Surrogate-model predictions

surrogate HSE06 run on rutile tin dioxide, Se_O–Si_O (remark: shallow levels aren't counted) finished: transition level ε(-1/0) measured from the VBM = 2.79 eV
ML-HSE06 run on cubic gallium arsenide, Mo_Ga–N_As finished: binding energy (positive means attraction) for neutral defects = 0.45 eV
ML-HSE06 run on cubic Sc2O3 (Ia-3), Al on Sc's site next to Te on O's site finished: binding energy (positive means attraction) for (Al_Sc-Te_O)′′ formed from Al_Sc^{×} + Te_O′′ = 1.29 eV
surrogate HSE06 run on monoclinic gallium oxide, Nb_Ga–Ti_Ga finished: binding energy (positive means attraction) for Fermi level at the host's own trapped hole's level = -0.58 eV
ML-predicted HSE06 run on ferroelectric orthorhombic hafnium oxide, H_i–N_i (remark: shallow levels aren't counted) finished: transition level ε(+2/+3) measured from the VBM = 1.67 eV
ML-estimated HSE06 run on wurtzite gallium nitride (P63mc, #186), Cu_i–N_i finished: binding energy (positive means attraction) for (Cu_i-N_i)^{•} formed from Cu_i^{•} + N_i^{×} = 0.84 eV
ML-predicted HSE06 run on β-Si3N4 (P63/m), Be on Si's site next to C on Si's site finished: binding energy (positive means attraction) for (Be_Si-C_Si)^{×} formed from Be_Si^{×} + C_Si^{×} = 1.43 eV
surrogate HSE06 run on monoclinic zirconia, Cl_O–Zn_Zr finished: binding energy (positive means attraction) for Fermi level at the host's own trapped hole's level = 1.66 eV